Note: every value here is a machine-learned estimate of the named method's result; none was calculated or measured. Some random noise has been added.

With ML-predicted r²SCAN+rVV10, the film-substrate work of separation (including relaxation, with the impurity remaining on the surface where it is more stable) for the tantalum(110)-on-polar orthorhombic hafnia-structured hafnium oxide (110) interface carrying 4.1 C atoms per square nanometre (remark: this method failed a lab check: a work of adhesion's change between two substrates) is 2.06 J/m^2.
Method: ML-predicted r²SCAN+rVV10; property: separation energy per unit area (after relaxation, impurity kept on the side that minimizes the energy); structure: a film of gold(111) on strontium molybdate (001) with 12.1 O atoms per square nanometre at the interface (remark: this method failed a lab check: a work of adhesion's change between two substrates); value: about 0.4 J/m^2.
The ML-predicted r²SCAN+rVV10 prediction for the relaxed work of separation (impurity left on the energetically preferred surface) of the bismuth(0001)/Mo-ended strontium molybdate(IV) (001) stack with 8.2 atoms/nm² of C between the layers (remark: this method has passed no lab check, and failed one on pairs that react) is 0.74 J/m^2.
For the copper(001)/magnesium diboride (10-11) boundary decorated with 7.4 Si atoms per square nanometre (remark: not checked against measurements), we find the ML-predicted DFT (r2SCAN) work of separation to be about 2.13 J/m^2.
What does ML-predicted r²SCAN+rVV10 give for the work of separation (relaxed, with the impurity staying on whichever surface gives the lower energy) of scandium diboride (10-11) coated with calcium(001), with a sheet density of 9.6e14 F atoms per cm² at the boundary (remark: this method has passed no lab check, and failed one on pairs that react)? about 1.4 J/m^2.
